Task: estimate the ML-r²SCAN result for BaRh₂Al₅ (#71).
Answer: −ε′/ε″ (633 nm) 0.6

Q: What does ML-r²SCAN give for Ba₂Mg₄Ga₃Al (#115)?
A: The −ε′/ε″ (633 nm) is 0.1.

Q: What does ML-r²SCAN give for Hf2AlPt (Fm-3m)?
A: The −ε′/ε″ (633 nm) is 0.1.

Q: What does ML-r²SCAN+rVV10 give for YSi₂Ge₇Ir₁₀ (#12)?
A: The −ε′/ε″ (633 nm) is 0.0.

Q: What does ML-r²SCAN give for ScPd₃Os₂ (#194)?
A: The −ε′/ε″ (633 nm) is 0.2.

Task: estimate the ML-r²SCAN result for Cr₆Sn₂As (#189).
Answer: −ε′/ε″ (633 nm) 0.0

Q: What does ML-r²SCAN give for Sr₃Ir₂Ge₃ (#5)?
A: The −ε′/ε″ (633 nm) is 0.1.

Q: What does ML-r²SCAN give for Ga₃Ge₂ (#12)?
A: The −ε′/ε″ (633 nm) is 0.1.

Task: estimate the ML-r²SCAN result for Mn8Ge (I4/mmm).
Answer: −ε′/ε″ (633 nm) 0.1

Q: What does ML-r²SCAN give for RuNi₉Ge₂ (#123)?
A: The −ε′/ε″ (633 nm) is 0.5.

Task: estimate the ML-r²SCAN+rVV10 result for Ag₂Pd₃GaBi₄ (#115).
Answer: −ε′/ε″ (633 nm) 0.4

Q: What does ML-r²SCAN give for CaCu4 (I4/m)?
A: The −ε′/ε″ (633 nm) is 0.8.

Q: What does ML-r²SCAN give for Ba₂AgTi₃ (#69)?
A: The −ε′/ε″ (633 nm) is 0.2.

Task: estimate the ML-r²SCAN result for BaAg₂In (#166).
Answer: −ε′/ε″ (633 nm) 1.0

Q: What does ML-r²SCAN give for CeV2Si2Ni13W2 (P4/mmm)?
A: The −ε′/ε″ (633 nm) is 0.1.

Q: What does ML-r²SCAN give for ordered CaMg₀.₅Zn₀.₅ (#11)?
A: The −ε′/ε″ (633 nm) is 1.7.

Q: What does ML-r²SCAN give for Ta₃W₂Ga (#123)?
A: The −ε′/ε″ (633 nm) is 0.0.

Task: estimate the ML-r²SCAN result for Ca₂CuAl (#38).
Answer: −ε′/ε″ (633 nm) 1.0

Task: estimate the ML-r²SCAN result for Ca₂RhCu₃Ge₄ (#115).
Answer: −ε′/ε″ (633 nm) 1.0

Q: What does ML-r²SCAN give for ZrIrIn₂ (#63)?
A: The −ε′/ε″ (633 nm) is 0.0.

Task: estimate the ML-r²SCAN result for SrCoGa3 (Cmcm).
Answer: −ε′/ε″ (633 nm) 0.2

Q: What does ML-r²SCAN give for SnNi₆Rh (#40)?
A: The −ε′/ε″ (633 nm) is 0.5.

Task: estimate the ML-r²SCAN result for InSn₃ (#221).
Answer: −ε′/ε″ (633 nm) 1.5

Task: estimate the ML-r²SCAN result for La₂Y₅Ag₅ (#47).
Answer: −ε′/ε″ (633 nm) 0.4